Calculated results with some random noise added

formula  system  functional  remark  -1/-3 charge-state transition energy above the VBM [eV]
baddeleyite-type HfO2  complex of F substituting for O and a Hf vacancy  approximate HSE06  the host may rearrange around F_O–v_Hf(-1)  1.9